At the ML-r²SCAN+rVV10 level, a-C82F18 (ρ = 2.910 g/cm³) (remark: a learned potential made the glass) shows a formation energy per atom (E_form) of 0.20 eV atom⁻¹.

According to ML-r2SCAN, Hf3Ba on amorphous Al2O3 (remark: a learned potential made the glass) has an unrelaxed work of separation of 2.21 J/m².

At the ML-r2SCAN level, SrTe3V [R-3m] shows an E_f of -0.98 eV atom⁻¹.

At the ML-r²SCAN with HSE06 band edges level, Ta on AlGaN2(0001) (remark: this method failed a lab check) shows a barrier height ΦBn of 1.23 eV.